compound	method	remark	result
CuI(10-10) [P6_3mc]/Si3N4(10-10) [P31c] junction	ML-r2SCAN+rVV10 with HSE06 band edges	-	valence band offset of CuI with respect to Si3N4 1.6 eV
glassy ZrAlON (32.4 at.% Zr, 7.1 at.% Al, 30.2 at.% O and 30.2 at.% N)	ML-r2SCAN+rVV10	a learned potential made the glass	gravimetric density 5.2 g/cm³
interface of CdMgSe (43.75% Cd) with In0.0625Al0.625Ga0.3125As, (110) orientation, at the in-plane lattice constant of InP	ML-HSE06 + SOC	this method failed a lab check	valence band offset of Cd0.4375Mg0.5625Se with respect to In0.0625Al0.625Ga0.3125As -1.2 eV
amorphous Hf89Co11 oxide	ML-DFT-r2SCAN	a learned potential made the glass	static dielectric constant 19